# Estimates from a network trained on simulations for known or invented materials (not calculations)

* YScO3/LaAl0.25Ga0.75O3 (substrate: NaNbO3(001)): an ML model of a dielectric-dependent hybrid+SOC (remark: this method failed a lab check) electron barrier from YScO3 into LaAl0.25Ga0.75O3 -1.07 eV